ML-r2SCAN+rVV10 gives a V2O5(001) (P21/m)/InGaP2(100) (P-4m2) [zincblende (110)] stack (remark: this method failed a lab check) a separation work of 0.72 J/m².
ML-r2SCAN gives the tetragonal Ca2ZrO4 (001) surface (I4/mmm, tetragonal) (from the bulk band edges) an ionization potential (IP) of 4.83 eV.
ML-r2SCAN+rVV10 predicts that triclinic CsAgS6 (P-1, triclinic) has an electron effective mass m* of 1.36 m_0.
ML-r2SCAN+rVV10 predicts that the monoclinic SiSeS (100) surface (C2/m, monoclinic) has a γ_surf of 0.11 J/m².